{"compound": "BiCu4O4", "space_group": "P-1, triclinic", "system": "diffusion of interstitial O, ion charge: -2, path: the easiest", "method": "ML-r2SCAN+U on a learned potential's paths", "migration energy barrier [eV]": 0.79}